A neutral missing Zn atom in Ca₂LaZn₄Ni₄ (space group Immm) (Zn-rich) was studied in ML-r²SCAN, where its defect formation energy equals 1.25 eV.
A neutral P vacancy in TiMoP (space group Pnma) (P-rich) was studied in ML-r²SCAN, where its defect formation energy equals 4.03 eV.
Within ML-r²SCAN, a neutral missing N atom in Hf₃TaN₄ (space group Pm-3m) (N-rich) is found to have a defect formation energy of 1.79 eV.
Within ML-r²SCAN, a neutral Se vacancy in Ac3AsSe3 (space group R3c) (Se-rich) is found to have a defect formation energy of 4.58 eV.
Within ML-r2SCAN+rVV10, a neutral Ga vacancy in Mn4GaSe8 (space group F-43m) (Ga-rich) is found to have a defect formation energy of 2.29 eV.
Within ML-r²SCAN, a neutral missing Nb atom in Nb₂CN (space group P-3m1) (Nb-rich) is found to have a defect formation energy of 2.06 eV.
Within ML-r²SCAN, a neutral missing W atom in Ta₂TiW₆Os (space group P4/mmm) (W-rich) is found to have a defect formation energy of 3.32 eV.
Within ML-r²SCAN, a neutral missing Rh atom in ScRh₄In₃ (space group Im-3m) (Rh-rich) is found to have a defect formation energy of 1.16 eV.